CdMgSe₄Zn₂ in I4̄2m, Si(Cd) defect, Δμ at the growth limit of lowest defect ΔHf by ML-r2SCAN+rVV10 with HSE06 band edges (remark: further charges may be stable) => defect formation energy at mid-gap 0.98 eV
CrRh5Pt6 in Immm, neutral Cr vacancy, Cr-rich by ML-r2SCAN meta-GGA => energy of formation 2.25 eV
ML phosphorene supported on Ir(111) by ML-r2SCAN+rVV10 with HSE06 band edges (remark: this method failed a lab check) => n-type Schottky barrier 0.39 eV
Mg₂S₄Si in P2₁/c by ML-r2SCAN+rVV10 (remark: without LO-TO splitting) => top zone-centre optical mode 573 cm^-1
As₁₃In₁₃Pd in R3 by ML-r2SCAN+rVV10 => shear modulus 25.4 GPa
AuCl₂ in Pbca by ML-r2SCAN meta-GGA => hole effective mass mh* 2.26 m₀
Au₄MgZr in C2/m, (112̄)-oriented surface by ML-r2SCAN meta-GGA => DFT-r2SCAN adsorption energy of atomic fluorine -1.89 eV
BaIr₃Mg₂Sn₂ in I4/mcm by ML-r2SCAN meta-GGA => bare plasma frequency ωpl 3.17 eV
CuS₇SnTb₃ in P6₃, Al(Sn) defect by ML-r2SCAN with HSE06 band edges (remark: further charges may be stable; 4f levels left out) => (1-/0) defect level above the top of the valence band 0.36 eV
EuGeLi₂S₄ in I4̄2m, V(S)⁰ defect, S-rich chemical potentials by ML-r2SCAN+rVV10 => energy of formation 2.49 eV
NaO₅Sn₂ in Pmmn by ML-r2SCAN+U => electron effective mass 0.88 m₀
Rh₂Sb/diamond(110) metal-semiconductor junction by ML-r2SCAN meta-GGA => interface energy per unit area 4.24 J m⁻²